Neural-network predictions:

RbNa₂VSe₄ (space group I4̄2m, #121) by ML-r²SCAN+rVV10 shifted to the HSE06 gap => n(E ⊥ c) at 589 nm 2.9
Zn₅FeAl₄ (space group P4/mmm, #123) by ML-r2SCAN meta-GGA => CIE 1976 lightness 87